Estimated by a model fitted to DFT

Within estimated r²SCAN+rVV10, Pm-3m YMg(111) on Pnma GdAlO3(110) (remark: this method failed a lab check: work of separation) is found to have an ideal work of separation (W_sep) of 2.15 J m⁻².
Within estimated r²SCAN+rVV10, a film of LaNi2(110) on FeAl6(100) is found to have an ideal work of separation (W_sep) of 3.1 J m⁻².
a film of Mg(10-11) on PtGe(001) was studied in estimated r²SCAN+rVV10, where its ideal work of separation (W_sep) equals 2.21 J m⁻².
a film of Zr2Ni(110) on Li3Sb(111) was studied in estimated r²SCAN+rVV10 (remark: this method failed a lab check: work of separation), where its ideal work of separation (W_sep) equals 1.53 J m⁻².
Within estimated r²SCAN+rVV10, a film of Ti6O(10-10) on Zn(0001) is found to have an ideal work of separation (W_sep) of 3.16 J m⁻².
Within estimated r²SCAN+rVV10, a film of BaO2H2(001) on RbTmS2(0001) is found to have an ideal work of separation (W_sep) of 0.66 J m⁻².
a film of LiPb(11-20) on trigonal GeO2(10-11) was studied in estimated r²SCAN+rVV10 (remark: this method failed a lab check: work of separation), where its ideal work of separation (W_sep) equals 1.87 J m⁻².
Within estimated r²SCAN+rVV10, a film of Pt(110) on LaCuO3(01-12) is found to have an ideal work of separation (W_sep) of 3.01 J m⁻².